Rough figures, taken from calculations and perturbed at random

compound & space group & case & method & remark & result \\
\hline
4H-SiC & - & C monovacancy adjacent to the Si monovacancy & approximate HSE06 & v_Si can rearrange into a lower defect & binding energy (positive if they attract) (v_C(0) + v_Si(-3) → v_C–v_Si(-3)) 3.3 eV \\
α-Al2O3 & R-3c & V_O vacancy beside a calcium atom occupying an aluminum site & approximate HSE06 & - & energy lowering upon pairing, Ca_Al(-1) + v_O(+2) → Ca_Al–v_O(+1) 1.86 eV \\
monoclinic HfO2 & - & complex of C at an O site and a Cu atom at an interstitial site & approximate HSE06 & a level of C_O–Cu_i may be missing & binding energy (positive if they attract) (between neutral defects) 3.98 eV \\
rutile GeO2 & - & N on O's site next to Si on Ge's site & approximate HSE06 & - & binding energy (positive if they attract) (Fermi level at mid-gap) -0.15 eV \\
β-Ga2O3 & C2/m & complex of O at an interstitial site and F occupying one O site at nearest-neighbour separation & approximate HSE06 & the host may rearrange around F_O–O_i(+1) & binding energy of the pair in charge state +1 0.24 eV \\
wurtzite GaN & - & single Ca atom replacing Ga directly beside one H atom in an interstitial position & approximate HSE06 & - & pair binding energy (Ca_Ga(-1) + H_i(+1) → Ca_Ga–H_i(0)) 1.28 eV \\
InGaZnO4 & P2/m & lithium on the zinc site paired with magnesium on the zinc site, an ordered alloy & approximate HSE06 & - & binding energy with the Fermi level at the valence band's top 0.17 eV \\